Surrogate-model predictions

surrogate r2SCAN+rVV10 gives the TiSi(001)/HgI₂(001) interface (remark: this method failed a lab check: work of separation) a work of separation of 0.8 J/m². surrogate r2SCAN+rVV10 predicts that the Ti₃O(101̄0)/Ag(111) interface has a work of separation of 2.4 J/m². surrogate r2SCAN+rVV10 gives a Cu₃Au(111) coating on cubic perovskite-type KMgF₃(110) (remark: this method failed a lab check: a work of adhesion's change between two substrates) a work of separation of 0.5 J/m². surrogate r2SCAN+rVV10 predicts that the RbTmO₂(0001)/Mg₂GeO₄(111) interface has a work of separation of 0.7 J/m². surrogate r2SCAN+rVV10 predicts that the B₁₃C₂(0001)/CuAu(001) interface has a work of separation of 3.4 J/m². surrogate r2SCAN+rVV10 predicts that the Cr₅B₃(112)/RbTbSe₂(0001) interface (remark: this method failed a lab check: work of separation) has a work of separation of 0.7 J/m². surrogate r2SCAN+rVV10 gives La(111) on TaB(101) (CrB structure) (remark: this method has passed no lab check, and failed one on pairs that react) a work of separation of 3 J/m². surrogate r2SCAN+rVV10 predicts that the Ar(100)/CdP₂(010) interface has a work of separation of 0.2 J/m². surrogate r2SCAN+rVV10 predicts that the tetragonal YSi₂(103)/LuTaO₄(010) interface (remark: this method failed a lab check: work of separation) has a work of separation of 0.6 J/m². surrogate r2SCAN+rVV10 predicts that the TlInTe₂(100)/InAs(111)A interface has a work of separation of 0.7 J/m². surrogate r2SCAN+rVV10 predicts that the PdCoO₂(011̄5)/Fe₃Al(100) interface has a work of separation of 4.3 J/m². surrogate r2SCAN+rVV10 predicts that the PdCu₃(111)/BaS(100) interface (remark: this method failed a lab check: work of separation) has a work of separation of 1.1 J/m². surrogate r2SCAN+rVV10 predicts that Fm-3m Cu(100) on P63/mmc Ru(10-10) has a work of separation of 4 J/m². surrogate r2SCAN+rVV10 gives the BaO(100)/La₂O₂S(011̄1) interface a work of separation of 0.8 J/m². surrogate r2SCAN+rVV10 predicts that the Rh(111)/BaSi₂O₅(100) interface (remark: this method failed a lab check: work of separation) has a work of separation of 0.4 J/m². surrogate r2SCAN+rVV10 predicts that Fm-3m Cs2TeBr6(111) on Fm-3m RaF2(111) has a work of separation of 1.2 J/m². surrogate r2SCAN+rVV10 gives Pnma Cr3C2(001) on P6/mmm NbAu2(11-20) a work of separation of 4.6 J/m². surrogate r2SCAN+rVV10 predicts that the Na₄OI₂(001)/Sr₂Sn(100) interface has a work of separation of 0.3 J/m². surrogate r2SCAN+rVV10 gives Pm-3m HoTl(100) on P21/m TiS3(001) (remark: this method failed a lab check: work of separation) a work of separation of 3.3 J/m². surrogate r2SCAN+rVV10 predicts that a Li(110) coating on zircon-type ZrSiO₄(100) (remark: this method failed a lab check: a work of adhesion's change between two substrates) has a work of separation of 1.2 J/m². surrogate r2SCAN+rVV10 predicts that a Ca(001) coating on TaN(101̄0) (tungsten carbide type) (remark: this method has passed no lab check, and failed one on pairs that react) has a work of separation of 2.1 J/m². surrogate r2SCAN+rVV10 gives the YB₁₂(111)/NdCd(110) interface a work of separation of 3.3 J/m². surrogate r2SCAN+rVV10 predicts that Pm-3m TmAu(100) on I4/m Nb21S8(100) has a work of separation of 2.9 J/m². surrogate r2SCAN+rVV10 predicts that P63/mmc Li3P(0001) on I4/mcm TlInTe2(100) has a work of separation of 0.3 J/m².